Q: What does ML-r2SCAN give for CePtGe5 (I4/mcm)?
A: The predicted band gap E$_g$ is 0.0 eV.

Q: What does ML-r2SCAN give for Sc$_3$FeTe$_2$O$_{12}$ (Pmn2$_1$)?
A: The formation energy is -2.4 eV/atom.

Task: estimate the ML-r2SCAN+rVV10 with HSE06 band edges result for R-3 ZnPtF6(01-12) on Cmcm MgTi2O5(001).
Answer: E$_v$(ZnPtF$_6$) - E$_v$(MgTi$_2$O$_5$) -1.7 eV

Task: estimate the ML model of the study of adsorption in HSE06+D4 (starting from r2SCAN's structures) result for the (10$\bar{1}$1) NaW$_6$Se$_8$ surface (R$\bar{3}$).
Answer: hydrogen adsorption energy E$_{ads}$ at the HSE06-D4 level 0.0 eV

Q: What does ML-r2SCAN with hybrid band edges give for amorphous Tb0.7P0.3O1.1N0.47 on GaN (remark: a learned potential made the glass; this method failed a lab check; 4f levels left out)?
A: The conduction band offset (Tb$_{0.7}$P$_{0.3}$O$_{1.1}$N$_{0.47}$ minus GaN) is 2.0 eV.

Task: estimate the ML-r2SCAN result for the (0001) surface of Mo2Se5 (R-3m).
Answer: surface energy 0.1 J m⁻²

Q: What does ML-r2SCAN give for VCrPd$_6$ (P$\bar{6}$m2)?
A: The formation energy is -0.2 eV/atom.

Q: What does ML-r2SCAN, averaged at 300 K, over all directions give for Rb$_3$TaSe$_4$ (I$\bar{4}$3m)?
A: The average hole effective mass is 1.7 m₀.